# Output of a DFT surrogate for possibly hypothetical materials

ML-r2SCAN+rVV10 with HSE06 band edges gives niobium on the tungsten site in monoclinic B₃AsRuW₃O₁₆ [No. 4] (in the growth limit that most favours this defect) (remark: further charges may be stable) a formation energy for EF in the middle of the band gap of 0.66 eV.
an ML model of the study of a defect (r2SCAN+rVV10, against HSE06's band edges, with one trapped carrier's self-interaction removed) gives germanium on the arsenic site in monoclinic Al₅As₃S₃ [No. 4] (remark: further charges may be stable) a formation energy of the defect with the Fermi level at mid-gap, under growth conditions that favour it of 0.85 eV.